CaRu$_2$B$_2$ (space group I4/mmm, tetragonal), (105) face; ML-DFT (r2SCAN); work function: 3.5 eV
Cr$_3$SnC (space group Pm$\bar{3}$m, cubic), (110) face; ML-DFT (r2SCAN); work function: 4.0 eV
SnMoO$_3$ (space group Pc, monoclinic), (011) face; ML-DFT (r2SCAN); work function: 4.4 eV
Gd$_4$NiTe$_2$ (space group Pnma, orthorhombic), (021) face; ML-DFT (r2SCAN); work function: 3.1 eV